Estimates for ideal, clean interfaces

At the surrogate r²SCAN+rVV10 level, La(111)/lithium niobate-structured LiTaO₃(112̄0) (remark: this method failed a lab check: a work of adhesion's change between two substrates) shows an ideal work of separation of 1.8 J m⁻². At the surrogate r²SCAN+rVV10 level, a PdSi(101)/Mo₂N(001) junction shows an ideal work of separation of 2.6 J m⁻². According to surrogate r²SCAN+rVV10, Ba(110) on Sr-ended SrHfO3(010) (orthorhombic perovskite structure) (remark: this method failed a lab check: a work of adhesion's change between two substrates) has an ideal work of separation of 0.8 J m⁻². At the surrogate r²SCAN+rVV10 level, a VIr₃(100)/HfSi(110) junction shows an ideal work of separation of 4.8 J m⁻². According to surrogate r²SCAN+rVV10, K(110) on Sc2O3(110) (bixbyite structure) (remark: this method failed a lab check: a work of adhesion's change between two substrates) has an ideal work of separation of 0.6 J m⁻². At the surrogate r²SCAN+rVV10 level, a NbRh₃(111)/La₄Ti₃O₁₂(011̄2) junction (remark: this method failed a lab check: work of separation) shows an ideal work of separation of 2 J m⁻². At the surrogate r²SCAN+rVV10 level, P-6m2 NbN(10-11) on R-3m RbLaSe2(0001) (remark: this method failed a lab check: work of separation) shows an ideal work of separation of 0.3 J m⁻². According to surrogate r²SCAN+rVV10, a polar orthorhombic ZrO₂(100)/Ca₃VN₃(100) junction has an ideal work of separation of 1.4 J m⁻². At the surrogate r²SCAN+rVV10 level, a TbZn(100)/ZrSi₂(001) junction shows an ideal work of separation of 2.9 J m⁻². According to surrogate r²SCAN+rVV10, P63/mmc WSe2(0001) on F-43m GaSb(111)A has an ideal work of separation of 0.3 J m⁻². At the surrogate r²SCAN+rVV10 level, a ZrB₁₂(100)/TbMg(110) junction shows an ideal work of separation of 3.2 J m⁻². At the surrogate r²SCAN+rVV10 level, Pm-3m MgPd(110) on C2/m Ga4GeO8(20-1) (remark: this method failed a lab check: work of separation) shows an ideal work of separation of 1 J m⁻². At the surrogate r²SCAN+rVV10 level, a Rh(110)/NbAu₂(101̄0) junction shows an ideal work of separation of 6 J m⁻². At the surrogate r²SCAN+rVV10 level, R-3m Cs2O(0001) on F-43m InP(111)A shows an ideal work of separation of 0.4 J m⁻². According to surrogate r²SCAN+rVV10, a TaO₂(100)/V₆Si₅(110) junction has an ideal work of separation of 1.9 J m⁻². According to surrogate r²SCAN+rVV10, a HoMg(100)/RbLaO₂(0001) junction (remark: this method failed a lab check: work of separation) has an ideal work of separation of 0.2 J m⁻². At the surrogate r²SCAN+rVV10 level, a W₂C(010)/Re(101̄0) junction shows an ideal work of separation of 5.5 J m⁻². At the surrogate r²SCAN+rVV10 level, a Sr₃BiN(100)/B₆O(011̄2) junction shows an ideal work of separation of 1.9 J m⁻². According to surrogate r²SCAN+rVV10, a NbAs(101)/RuAs₂(010) junction (remark: this method failed a lab check: work of separation) has an ideal work of separation of 2 J m⁻². According to surrogate r²SCAN+rVV10, Cmc21 Sr2Nb2O7(010) on P21/c Pb2O3(100) has an ideal work of separation of 1 J m⁻². According to surrogate r²SCAN+rVV10, Pt(001)/Hf-terminated orthorhombic perovskite-structured SrHfO₃(101) (remark: this method failed a lab check: a work of adhesion's change between two substrates) has an ideal work of separation of 1.8 J m⁻². At the surrogate r²SCAN+rVV10 level, Im-3m Fe(111) on Pnnm Ti2Se(100) shows an ideal work of separation of 3.8 J m⁻². According to surrogate r²SCAN+rVV10, Pt(001) on Ta2C(0001) (anti-CdI2 structure) (remark: this method has passed no lab check, and failed one on pairs that react) has an ideal work of separation of 6.9 J m⁻². According to surrogate r²SCAN+rVV10, Pm-3m LaMg(110) on Fm-3m Ag(100) has an ideal work of separation of 2.1 J m⁻². At the surrogate r²SCAN+rVV10 level, Pt3Sn(111) on SiC(10−10) (4H structure) (remark: this method failed its lab check) shows an ideal work of separation of 3.4 J m⁻². According to surrogate r²SCAN+rVV10, Bi(0001) on ThO2(110) (fluorite structure) (remark: this method failed a lab check: a work of adhesion's change between two substrates) has an ideal work of separation of 0.5 J m⁻². According to surrogate r²SCAN+rVV10, P63/mmc Zn(0001) on Pm-3m TiIr3(111) has an ideal work of separation of 3.1 J m⁻². According to surrogate r²SCAN+rVV10, an AgInS₂(110)/cubic GeTe(100) junction has an ideal work of separation of 0.6 J m⁻². At the surrogate r²SCAN+rVV10 level, a Sc₅Si₃(0001)/Zr₃AlN(001) junction shows an ideal work of separation of 2.7 J m⁻². At the surrogate r²SCAN+rVV10 level, a BiTi₈O₇(010)/Ag₂BaS₂(0001) junction (remark: this method failed a lab check: work of separation) shows an ideal work of separation of 0.7 J m⁻². At the surrogate r²SCAN+rVV10 level, a ZrTe₂(0001)/Ca₄Bi₂O(001) junction (remark: this method failed a lab check: work of separation) shows an ideal work of separation of 0.6 J m⁻². At the surrogate r²SCAN+rVV10 level, a Li₂CN₂(101)/MgAl₂Se₄(0001) junction shows an ideal work of separation of 0.3 J m⁻².